Surrogate-model predictions

Within ML-predicted r2SCAN+rVV10, Fddd RuAl2(111) on Pmn21 Cu2CdSiSe4(010) is found to have a work of interfacial separation of 1.15 J/m².
Within ML-predicted r2SCAN+rVV10, Pm-3m NbIr3(100) on Fm-3m Ni(100) is found to have a work of interfacial separation of 5.38 J/m².
Within ML-predicted r2SCAN+rVV10, Pnma BaI2(100) on I4/mmm Ca4Bi2O(001) is found to have a work of interfacial separation of 0.36 J/m².
Within ML-predicted r2SCAN+rVV10, Fd-3m PrMg2(111) on P63/mmc Ti2AlC(0001) is found to have a work of interfacial separation of 2.6 J/m².
Within ML-predicted r2SCAN+rVV10, the cubic LaNi₂(100)/cubic Cu(111) interface is found to have a work of interfacial separation of 2.91 J/m².
Within ML-predicted r2SCAN+rVV10, the cubic Nb₃Pt(100)/trigonal Ti₃O(10-11) interface is found to have a work of interfacial separation of 4.43 J/m².
Within ML-predicted r2SCAN+rVV10, Pm-3m LuMg(110) on Pnma MoGe2(001) is found to have a work of interfacial separation of 3.18 J/m².
Within ML-predicted r2SCAN+rVV10, the orthorhombic ZrPtGe(100)/cubic KH(100) interface (remark: this method failed a lab check: work of separation) is found to have a work of interfacial separation of 1.2 J/m².
Within ML-predicted r2SCAN+rVV10, the hexagonal Os(0001)/rhombohedral PtCoO₂(11-20) interface is found to have a work of interfacial separation of 3.17 J/m².
Within ML-predicted r2SCAN+rVV10, P63/mmc Ti3Al(10-10) on P-62m Pd2Si(11-21) is found to have a work of interfacial separation of 3.88 J/m².
Within ML-predicted r2SCAN+rVV10, Fd-3m LaPt2(110) on Ama2 Sr2GeSe4(100) (remark: this method failed a lab check: work of separation) is found to have a work of interfacial separation of 1.54 J/m².
Within ML-predicted r2SCAN+rVV10, I4/mmm Gd2BiO2(001) on Fm-3m Pb(100) is found to have a work of interfacial separation of 1.48 J/m².
Within ML-predicted r2SCAN+rVV10, a film of TiAl(101) on Mo₂N(101) (remark: this method has passed no lab check, and failed one on pairs that react) is found to have a work of separation (WoS) of 4.21 J/m².
Within ML-predicted r2SCAN+rVV10, the cubic Ge(110)/cubic TlBr(100) interface is found to have a work of interfacial separation of 0.3 J/m².
Within ML-predicted r2SCAN+rVV10, the trigonal Li₂CeP₂(0001)/trigonal Ge₂Sb₂Te₅(0001) interface is found to have a work of interfacial separation of 0.41 J/m².
P4/mmm MnPt(110) on P63/mmc MoTe2(0001) was studied in ML-predicted r2SCAN+rVV10 (remark: this method failed a lab check: work of separation), where its work of interfacial separation equals 1.05 J/m².